Mo3Re on a-ZrO2 was studied in ML-r2SCAN (remark: a learned potential made the glass), where its unrelaxed work of separation equals 2.99 J m⁻². Within ML-r2SCAN, monoclinic intermetallic Mg5Rh3 (space group C2/c) is found to have a modulus of rigidity of 41.8 GPa. Within ML-RPBE, the (110) surface of monoclinic intermetallic Pd4Re (space group C2/c) is found to have a WF of 4.50 eV. amorphous silicon germanium calcium oxide (Si0.54Ge0.27Ca0.19O1.81) was studied in ML-r2SCAN+rVV10 (remark: a learned potential made the glass), where its per-atom formation energy equals -2.69 eV/atom. monolayer PdSe2 on ZrC(100) was studied in ML-r2SCAN+rVV10, where its unrelaxed work of separation W_sep equals 1.30 J m⁻². amorphous Se-Ga-W (15 at.% Ga and 14 at.% W, balance Se) was studied in ML-r2SCAN+rVV10 (remark: a learned potential made the glass), where its density equals 5.19 g cm⁻³. orthorhombic magnesium gallium selenide (MgGa4Se7) (space group Imm2) was studied in ML-r2SCAN, where its average linear thermal expansivity at T = 300 K equals 8.5 ppm/K. TaPt3/indium phosphide (110) was studied in ML-r2SCAN with HSE06 band edges (remark: this method failed a lab check), where its n-SBH equals 0.32 eV. Within ML-r2SCAN+rVV10, cubic potassium bismuth selenide (K2Bi4Se7) (space group P-43m) is found to have a modulus of rigidity of 12.9 GPa. Within ML-r2SCAN, a neutral niobium-site vacancy in orthorhombic scandium niobium nitride (Sc2NbN2) (space group Immm) (Nb-rich conditions) is found to have a formation enthalpy of 2.55 eV. amorphous titanium tantalum zirconium oxide (Ti0.49Ta0.29Zr0.22O2.145) was studied in ML-r2SCAN with HSE06's shift (remark: a learned potential made the glass; this method failed a lab check), where its estimated Tauc bandgap E_g equals 4.23 eV. Within ML-r2SCAN, the a-SiO2/a-HfO2 interface with Sc–B oxide interlayer (cation ratio 75:25) (remark: a learned potential made the glass; this method failed a lab check; the HfO2 is largely crystalline) is found to have a shift in threshold voltage of -0.127 V. A neutral yttrium-site vacancy in tetragonal yttrium ruthenium antimonide (YRuSb2) (space group P4/nmm) (Y-rich conditions) was studied in ML-r2SCAN, where its formation enthalpy equals 3.57 eV. triclinic scandium zirconium hafnium carbide (Sc2Zr2Hf7C9) (space group P-1) was studied in ML-r2SCAN, where its modulus of rigidity equals 143 GPa. Within ML-r2SCAN, tetragonal intermetallic VFe5Al2 (space group I4/mmm) is found to have a plasma frequency of 3.54 eV. Within ML-r2SCAN, the (413) surface of orthorhombic tantalum cobalt silicide (Ta4Co5Si3) (space group Amm2) is found to have a surface energy per unit area of 2.78 J m⁻². A neutral selenium-site vacancy in hexagonal In2Te2Se (space group P6_3/mmc) (Se-rich conditions) was studied in ML-r2SCAN, where its formation enthalpy equals 2.11 eV. Within ML-r2SCAN+rVV10 with HSE06 band edges, a germanium-for-antimony substitution in orthorhombic NiCo2Zr2YSb3 (space group Imm2) (remark: further charges may be stable) is found to have an ε(0/−1) − E_v of 0.10 eV. Within ML-HSE06, amorphous Te-As-Se (31 at.% As and 10 at.% Se, balance Te) (remark: a learned potential made the glass) is found to have an estimated gap without tail states of 1.36 eV. Within ML-RPBE, the (100) surface of Sr2CoPtN (space group P4/mmm) is found to have an E_ads(O) from RPBE of -0.95 eV. amorphous S-Ge-Si-Se-As (29 at.% Ge, 11 at.% Si, 9 at.% Se and 3 at.% As, balance S) was studied in ML-r2SCAN+D3 (remark: a learned potential made the glass), where its estimated gap without tail states equals 2.05 eV. Within ML-HSE06 + SOC, the GaP0.3125As0.6875/Ga0.375Al0.625As heterojunction, coherently strained to (001)-oriented Al0.625Ga0.375As (remark: this method failed a lab check) is found to have a conduction band step from GaAs0.6875P0.3125 to Al0.625Ga0.375As of 0.15 eV. Within ML-r2SCAN with HSE06 band edges, Si on Ga's site in GaAl4P5 (space group Imm2) (remark: further charges may be stable) is found to have an ε(+1/0) − E_v of 2.24 eV. Within ML-r2SCAN+rVV10, Ag(111) on B-ended TaB2(0001) (aluminium diboride structure) (remark: this method failed a lab check) is found to have an interfacial cleavage energy of 2.19 J m⁻².